Estimates, from a fitted model

For each compound: ML-estimated highest zone-center phonon frequency [THz]; ML-estimated shear modulus G [gigapascals]; ML-estimated Debye temperature [K]
NdAl3(BiO3)4 = 24 53 360
MgSiCl6 = 15 11 250
Dy6SO12 = 27 64 400
CsLi2F3 = 11 17 300
Fe0.56Co0.44As2 = 10 100 470
cubic LaTe2Ge (Fm-3m) = 5.1 26 210
LuPdSi2 = 12 61 350
Cd0.08Zn0.92S = 10 31 330
Br2O5 = 27 11 220
EuGa2Si2 = 10 42 320
Bi0.08Sn0.92Ge7 = 8.5 41 320
Ta2Ti = 7.1 41 210
Pb5S1.9Se0.1I6 = 6.0 10 120
Ba5Mo2O12 = 25 37 320
rhombohedral GaSbSe (R-3m) = 8.0 18 210
Ho2.5Sm0.5Al5O12 = 26 110 620